Estimated by a model fitted to DFT

P-6m2 WN(0001) covered by P6<sub>3</sub>/mmc Pr(0001)
functional: ML-estimated r²SCAN+rVV10
work of separation: 4.38 J/m^2

P6/mmm LaGa<sub>2</sub>(10-12) covered by C2/m CuAl(11-2)
functional: ML-estimated r²SCAN+rVV10
work of separation: 2.11 J/m^2

P6<sub>3</sub>/mmc Dy(10-10) covered by I4/mcm Cr<sub>5</sub>B<sub>3</sub>(101)
functional: ML-estimated r²SCAN+rVV10
work of separation: 4.17 J/m^2

TiO<sub>2</sub>(110) (rutile type)/La(111) interface
functional: ML-estimated r²SCAN+rVV10
remark: this method failed a lab check: a work of adhesion's change between two substrates
work of separation: 2.72 J/m^2

I4/mmm La<sub>2</sub>BiO<sub>2</sub>(103) covered by Fddd TiSi<sub>2</sub>(111)
functional: ML-estimated r²SCAN+rVV10
work of separation: 1.11 J/m^2

Im-3m Ta(111) on R-3m RbHoSe2(10-14)
functional: ML-estimated r²SCAN+rVV10
remark: this method failed a lab check: work of separation
work of separation: 1.42 J/m^2

P6/mmm HfB<sub>2</sub>(0001) covered by Cmcm HfGe<sub>2</sub>(010)
functional: ML-estimated r²SCAN+rVV10
work of separation: 4.83 J/m^2

Pbca HfO<sub>2</sub>(001) covered by P4/mbm Hf<sub>3</sub>Si<sub>2</sub>(100)
functional: ML-estimated r²SCAN+rVV10
remark: this method failed a lab check: work of separation
work of separation: 2.48 J/m^2